Machine-learning estimates, not calculations

| Formula | Functional | Remark | Work of separation [J/m²] |
|---|---|---|---|
| Pd(001) on Si-ended Mo3Si(110) (A15 structure) | ML-estimated r2SCAN+rVV10 | this method has passed no lab check, and failed one on pairs that react | 4.3 |
| lanthanum monosulfide (100) with a gadolinium antimonide (100) overlayer | ML-estimated r2SCAN+rVV10 | - | 1.23 |
| tantalum (110)–fluorite-type thorium dioxide (111) interface | ML-estimated r2SCAN+rVV10 | this method failed a lab check: a work of adhesion's change between two substrates | 1.54 |
| platinum (110) with an AuSn (10-10) overlayer | ML-estimated r2SCAN+rVV10 | - | 3.25 |
| tungsten disilicide (001) with a NdPt₂ (100) overlayer | ML-estimated r2SCAN+rVV10 | - | 3.47 |
| P6/mmm NbAu2(10-11) on Fm-3m Al(110) | ML-estimated r2SCAN+rVV10 | - | 2.88 |
| strontium tungstate (112) with a Pt₃Ge₂ (101) overlayer | ML-estimated r2SCAN+rVV10 | this method failed a lab check: work of separation | 0.63 |
| Bi₂GeO₅ (100) with a lead iodide (0001) [4H polytype] overlayer | ML-estimated r2SCAN+rVV10 | - | 0.21 |
| Fm-3m K2Pt(111) on P42/mnm GeO2(101) | ML-estimated r2SCAN+rVV10 | - | 0.81 |
| R-3m PdCoO2(01-15) on Pm-3m RuAl(110) | ML-estimated r2SCAN+rVV10 | - | 3 |
| Pt₃Sn (111)–anti-CdI2-type tantalum hemicarbide (01−11) interface | ML-estimated r2SCAN+rVV10 | this method has passed no lab check, and failed one on pairs that react | 3.73 |
| silver (111) with a copper dialuminide (110) overlayer | ML-estimated r2SCAN+rVV10 | - | 2.28 |